Surrogate-model predictions

| crystal | method | remark | result |
|---|---|---|---|
| Pnna BiNbO4(010) on Pnma BaBr2(001) | estimated r2SCAN+rVV10 | - | interface separation energy 0.34 J/m^2 |
| monoclinic Ni3Sn4(001)/tetragonal Ba4Sb2O(001) interface | estimated r2SCAN+rVV10 | this method failed a lab check: work of separation | interface separation energy 0.92 J/m^2 |
| orthorhombic LaRh(001)/CrB-type nickel monoboride (111) interface | estimated r2SCAN+rVV10 | - | interface separation energy 2.77 J/m^2 |
| CsCl-type NdCd(100)/cubic magnesium sulfide (100) interface | estimated r2SCAN+rVV10 | this method failed a lab check: work of separation | interface separation energy 1.66 J/m^2 |
| Fd-3m YPt2(111) on Pm-3m HoTl(111) | estimated r2SCAN+rVV10 | - | interface separation energy 3.55 J/m^2 |
| fcc rhodium(110)/orthorhombic Y4C5(110) interface | estimated r2SCAN+rVV10 | - | interface separation energy 3.6 J/m^2 |
| F-43m YNiBi(100) on F-43m CdSe(110) | estimated r2SCAN+rVV10 | - | interface separation energy 1.1 J/m^2 |
| P6/mmm VB2(10-12) on P42/mnm GeO2(100) | estimated r2SCAN+rVV10 | this method failed a lab check: work of separation | interface separation energy 1.92 J/m^2 |
| hexagonal PtSn(10-10)/orthorhombic nickel germanide (001) interface | estimated r2SCAN+rVV10 | - | interface separation energy 2.44 J/m^2 |
| cadmium(0001) on a palladium silicide (0001) substrate | estimated r2SCAN+rVV10 | this method has passed no lab check, and failed one on pairs that react | work of interfacial separation per unit area 2.07 J/m^2 |
| P63/mmc Os(10-11) on Fdd2 PdF4(010) | estimated r2SCAN+rVV10 | this method failed a lab check: work of separation | interface separation energy 4.26 J/m^2 |
| orthorhombic ScAlN2(100) [wurtzite (11-20)]/orthorhombic germanium selenide (100) interface | estimated r2SCAN+rVV10 | - | interface separation energy 1.27 J/m^2 |